1. WSeS (#186): ML-r2SCAN and r2SCAN+rVV10 lattice contribution to the static dielectric constant 0.103